Task: estimate the ML-r2SCAN result for triclinic Al6B4La4O27Sr4Zn2 in P1, triclinic.
Answer: εs 17

Q: What does ML-r2SCAN give for orthorhombic AlHfNP in Pmn2_1, orthorhombic?
A: The shear modulus μ is 75 GPa.

Q: What does ML-r2SCAN+rVV10 give for monolayer PdSe2 contacted by Td-WTe2?
A: The unrelaxed W_sep is 0.3 J m-2.

Q: What does ML-r2SCAN+rVV10 give for tetragonal Cd14SnTe16 in I-42m, tetragonal?
A: The mh* is 0.6 m₀.

Q: What does ML-HSE06 give for Cs2NaZnSb3 in P-3?
A: The electronic dielectric constant is 7.4.

Q: What does ML-r2SCAN+rVV10 give for the ZrN (110)/Pt (001) interface (remark: this method failed a lab check)?
A: The W_sep is 4.3 J m-2.

Task: estimate the ML-r2SCAN+U and HSE06 result for tetragonal CrO6SnV in P4_2nm, tetragonal.
Answer: electronic dielectric constant 6.6

Task: estimate the ML-r2SCAN+rVV10 result for Si21.4Al12.9La1.4O64.3 glass (remark: a learned potential made the glass).
Answer: density 2.6 g/cc

Task: estimate the ML-r2SCAN result for tetragonal CuSrZn2 in P4_2/n, tetragonal.
Answer: bulk modulus K 52 GPa

Task: estimate the ML-r2SCAN result for HfZr2P in Cmcm.
Answer: electrical resistivity at 300 K 54 μΩ cm

Q: What does ML-r2SCAN+rVV10 with HSE06 band edges give for BeTe (110) on AgAlS2 (101)?
A: The valence-band edge of the film above that of the substrate is 1.1 eV.

Task: estimate the ML-r2SCAN+rVV10 result for orthorhombic GePt4Ru4Sb7Zr8 in Cmcm, orthorhombic.
Answer: bulk modulus K 156 GPa

Q: What does ML-r2SCAN give for the (001) facet of monoclinic AcCoN3 in C2/m, monoclinic?
A: The γ_surf is 0.7 J m-2.

Task: estimate the ML-r2SCAN+rVV10 result for amorphous Si7Te64Se29 (remark: a learned potential made the glass).
Answer: ΔE_form 0.0 eV/atom

Q: What does ML-r2SCAN+rVV10 give for monolayer Sb2Te3 contacted by Mo (110)?
A: The unrelaxed W_sep is 2.9 J m-2.

Task: estimate the ML-r2SCAN result for V4GeC2Sb in P-6m2.
Answer: electrical resistivity at 300 K 34 μΩ cm

Q: What does ML-r2SCAN+rVV10 give for Te24Ta5.1Nb2.9O68 glass (remark: a learned potential made the glass)?
A: The ΔE_form is -1.6 eV/atom.

Q: What does ML-r2SCAN+rVV10 with HSE06 band edges give for monolayer WSi2N4 contacted by Cr (110) (remark: this method failed a lab check)?
A: The Schottky barrier height for electrons is 0.4 eV.

Q: What does ML-r2SCAN+rVV10 with HSE06 band edges give for monolayer SnS contacted by graphite (remark: this method failed a lab check)?
A: The Schottky barrier height for electrons is 1.6 eV.

Task: estimate the ML-r2SCAN+rVV10 result for Ba3V2O8 (0001) on V3Ge (111) (remark: this method failed a lab check).
Answer: W_sep 1.7 J m-2

Task: estimate the ML-r2SCAN result for Ti22.7Si7.9Ta2.3O67.1 glass (remark: a learned potential made the glass).
Answer: ε(0) 18

Q: What does ML-r2SCAN with HSE06 band edges give for the point defect Fe_Si in orthorhombic BaN2Si in Cmce, orthorhombic (remark: further charges may be stable)?
A: The charge-state transition level (0/-1) referenced to the VBM is 1.5 eV.

Q: What does ML-r2SCAN+U give for orthorhombic Co2F9Rb3 in Fmmm, orthorhombic (remark: without LO-TO splitting)?
A: The highest-frequency Γ mode without LO–TO splitting is 582 cm-1.

Q: What does ML-r2SCAN give for orthorhombic CuGeNO in Pmc2_1, orthorhombic?
A: The shear modulus μ is 46 GPa.

Task: estimate the ML-r2SCAN result for orthorhombic Fe2NiPd15Pt6 in C222_1, orthorhombic.
Answer: plasma energy 4.2 eV

Q: What does ML-r2SCAN give for rhombohedral AlF6Rh in R-3, rhombohedral?
A: The εs is 5.0.

Task: estimate the ML-r2SCAN+rVV10 with HSE06 band edges result for Pm-3m KMgH3(100) on C2/c ZrMo2O8(001).
Answer: valence-band edge of the film above that of the substrate 2.8 eV

Q: What does ML-HSE06 give for triclinic LaPSe4 in P-1, triclinic?
A: The electronic dielectric constant is 5.8.

Q: What does ML-HSE06 give for trigonal F48Fe16Sr7Zn in P-31m, trigonal?
A: The predicted bandgap energy is 3.1 eV.

Q: What does ML-r2SCAN+rVV10 give for the (10-2) facet of monoclinic AcS3Si in P2_1/c, monoclinic?
A: The IP is 5.4 eV.

Q: What does ML-r2SCAN+rVV10 give for arsenic-tellurium-selenium glass (18 at.% As, 30 at.% Te and 52 at.% Se) (remark: a learned potential made the glass)?
A: The Young's modulus of elasticity is 16 GPa.

Task: estimate the ML-r2SCAN result for the crystalline V3MoN4/HfO2 interface, with 7 O/nm² at the interface (remark: a learned potential made the glass; this method failed a lab check).
Answer: effective work function 5.6 eV